The following values are all machine-learning estimates of the named functional's results, rather than calculations or measurements. Some random noise has been added.

The value we adopt for the ML-estimated HSE06 defect binding energy (pair and separate parts all uncharged, positive means bound) of one H atom in an interstitial position immediately neighbouring Bi on a host lattice site in silicon is 0.11 eV.
With the ML-estimated HSE06 functional, the neutral-pair binding energy (positive when the pair is more stable than its separate neutral parts) for SiGe, ordered as zinc blende (the real alloy is random) containing Br substituting for Si and an interstitial Nb atom as nearest neighbours works out to 1.75 eV.
With exchange and correlation described by ML-estimated HSE06, the pairwise binding energy for an extra Cl atom between lattice sites and substitutional Se on the S site in adjacent positions in the ZnS (F-43m) lattice (remark: all defects neutral) is 0.76 eV.
System: the Hf_W substitutional defect directly beside a single As atom replacing S in bulk 2H-WS2; functional: ML-estimated HSE06; pair binding energy (energy of the isolated neutral defects minus that of the neutral pair): about 0.0 eV.
ML-estimated r2SCAN+rVV10 | HfC(110) (rock salt structure) coated with Al(111), with 1.2e15 Cl atoms per square centimetre at the boundary (remark: this method has passed no lab check, and failed one on pairs that react) | relaxed film-substrate work of separation | 1.6 J/m²
In this work, the segregation energy per dopant atom for one Hf atom in an interstitial position at an interface site in the Ag (fcc)/SiGe(001) stack (remark: an idealized interface) at the ML-estimated r2SCAN level is about -2.1 eV.
For the O_Si substitutional defect adjacent to Ca substituting for Ge in SiGe, the pair binding strength (energy by which the neutral pair lies below its separate neutral constituents) at the ML-estimated HSE06 level of theory is 4.0 eV.
Next is Be at a site normally held by Ge and one W atom in an interstitial position side by side in quartz-type GeO2, where ML-estimated HSE06 puts the pair binding energy (neutral charge states, negative if unbound) at 6.9 eV.
We report the ML-estimated HSE06 binding energy (neutral pair relative to its separate neutral parts, positive if bound) for monolayer MoS2 with an extra Mo atom on the monolayer sitting right next to the Pt adatom as 2.6 eV.
We consider an interstitial B atom at the buried interface of Ga (α-gallium)-covered SiGe(001) (remark: an idealized interface), for which the ML-estimated r2SCAN dopant segregation energy (positive if the dopant prefers the semiconductor interior to every interface site) is about -3.3 eV.
The entry for Mo(110) on V-ended cubic perovskite-type SrVO3(001) with 9.1e14 atoms/cm² of Zr between them (remark: this method has passed no lab check, and failed one on pairs that react) records the ML-estimated r2SCAN+rVV10 separation energy per unit area (after relaxation, impurity kept on the side that minimizes the energy) as about 3.3 J/m².
For an extra Cl atom between lattice sites next to C occupying one Si site in silicon, the neutral-pair binding energy (positive when the pair is more stable than its separate neutral parts) expected from ML-estimated HSE06 is 0.1 eV.
The ML-estimated r2SCAN data give the work of separation (relaxed separated slabs minus the joined interface, per unit area, with the impurity on its preferred side) for the Mo(110)/ζ-Fe2N-type W2C(111) junction incorporating N at 12.2 atoms per nm² (remark: not checked against measurements) as 3.3 J/m2.
Going by ML-estimated HSE06, the neutral-pair binding energy (positive when the pair is more stable than its separate neutral parts) for a pair of adjacent defects in β-Ga2O3 comprising an extra N atom between lattice sites and C occupying one O site should be 3.8 eV.
Using ML-estimated r2SCAN, we find that the interfacial work of separation for an interface holding 0.67 ML of N between Al3Sc(111) and rock salt-type HfC(001) (remark: not checked against measurements) is 0.53 J/m².
